Formula, Symmetry, Case, Method, Remark, Result
"P-4m2 InGaP2 (112) [zincblende (110)] on Pnma SrZnO2 (001), lattice match 2", -, -, ML-r2SCAN+rVV10, this method failed a lab check, work of separation 1.21 J/m²
Ti2Cr2Cd5Fe, P4/mmm, -, ML-r2SCAN, -, shear modulus 37.3 GPa
"amorphous zirconium lanthanum niobium oxide (La/(Zr+La+Nb) = 0.28, Nb/(Zr+La+Nb) = 0.11)", -, -, ML-r2SCAN, a learned potential made the glass, static dielectric constant 24.3
orthorhombic GdAl4, Imma, -, ML-r2SCAN, -, plasma frequency 3.48 eV
tetragonal AgGa2PSe2, I-4m2, "As_Se defect, optimal growth conditions for forming the defect", ML-r2SCAN+rVV10 with HSE06 band edges, further charges may be stable, formation energy with Fermi level in mid gap 0.65 eV
monoclinic Li3InF6, P21/c, -, ML-r2SCAN, -, mean lattice thermal conductivity with one isotope of each element at 300 K by the Boltzmann equation in r2SCAN 1.50 W/(m K)
"amorphous silicon aluminum lanthanum oxide (Al/(Si+Al+La) = 0.37, La/(Si+Al+La) = 0.2)", -, -, ML-r2SCAN+rVV10, a learned potential made the glass, Young's modulus 85 GPa
"amorphous tantalum hafnium germanium oxide (Hf/(Ta+Hf+Ge) = 0.25, Ge/(Ta+Hf+Ge) = 0.09)", -, -, ML-r2SCAN with HSE06's shift, a learned potential made the glass; this method failed a lab check, estimated Tauc gap 4.79 eV
tetragonal Ce2CrRhCl2Se2, P-4m2, -, ML-HSE06, -, estimated band gap 0.00 eV
interface between PtSn2 and SiGe (110), -, -, ML-r2SCAN with HSE06 band edges, this method failed a lab check, electron barrier 0.83 eV
Bi(0001) on BaO-ended BaZrO3(001) (cubic perovskite structure), -, -, ML-r2SCAN+rVV10, this method failed a lab check, work of separation 0.32 J/m²
Be2AgSn4Sb7, P1, -, ML-r2SCAN, -, formation energy -0.02 eV/atom
BaZnCoF6, C2/c, "(112) surface, from the bulk band edges", ML-HSE06, -, ionization potential 6.94 eV
interface between VN and AlP (110), -, -, ML-r2SCAN, -, interface energy 0.99 J/m²
P4/mmm FePt(101) on R-3m KLaO2(10-14), -, -, ML-r2SCAN+rVV10 with HSE06 band edges, this method failed a lab check, electron barrier 2.17 eV
Ba5SrO6, C2/m, "Ba migration by the interstitial mechanism, charge: 2, path: the easiest", ML-HSE06 on a learned potential's paths, -, migration barrier 0.52 eV